compound & functional & remark & effective work function [eV] \\
\hline
a-ZrO₂–crystalline Mo₃NbN₄ interface, interfacial oxygen 7 nm⁻² & ML-r2SCAN & a learned potential made the glass; this method failed a lab check & 5.14 \\
a-SiO₂–Pd₃Sc interface & ML-r2SCAN & a learned potential made the glass; this method failed a lab check & 4.23 \\
a-HfO₂–W₃Os interface & ML-r2SCAN & a learned potential made the glass; this method failed a lab check & 3.97 \\
LuTa on amorphous SiO2 & ML-r2SCAN & a learned potential made the glass; this method failed a lab check & 3.30 \\